Machine-learning estimates, not calculations

Compound; Theory; W_sep [J m-2]
pyrite-type PdAs2(110) grown on tetragonal BaNb7O9(001); ML-r2SCAN+rVV10; 0.92
fcc Co(100) grown on tetragonal ZrH2(101); ML-r2SCAN+rVV10; 3.13